Estimates for ideal, clean interfaces

formula	method	remark	separation work [J m⁻²]
C2/m Ni3Sn4 (100) on a P-4m2 AlInP2 (001) [zincblende (100)] substrate	surrogate r²SCAN+rVV10	this method failed a lab check: work of separation	2.1
Im-3m Ra (100) on a Pnma ZrGe (110) substrate	surrogate r²SCAN+rVV10	-	1.4
P63/mmc Tl(0001) on P-6m2 NbN(10-10)	surrogate r²SCAN+rVV10	-	1
Im-3m Nb(111) on I4/mmm Sr4P2O(101)	surrogate r²SCAN+rVV10	this method failed a lab check: work of separation	1.7
Ibam Ti6Ge5(010) on Fm-3m ThN(100)	surrogate r²SCAN+rVV10	-	2.2
Pm-3m ThRh3 (100) on an I4/mmm In (001) substrate	surrogate r²SCAN+rVV10	-	4
P2_1/m ZrTe3 (10-1) on a R-3m SrCN2 (01-12) substrate	surrogate r²SCAN+rVV10	this method failed a lab check: work of separation	0.5
Pmmn Cu3Al (001) on a Pnma NiSi (001) substrate	surrogate r²SCAN+rVV10	-	2.9
Cmcm VB (001) on a Fd-3m SrPd2 (100) substrate	surrogate r²SCAN+rVV10	-	3.1
R-3m PdCoO2 (01-12) on a Pm-3n V3Sb (110) substrate	surrogate r²SCAN+rVV10	-	4
Pm-3m MgAu (111) on a P4/mmm MnIr (112) substrate	surrogate r²SCAN+rVV10	-	3
R-3c CaCO3(10-14) on Pnma SrCaSi(001)	surrogate r²SCAN+rVV10	-	0.9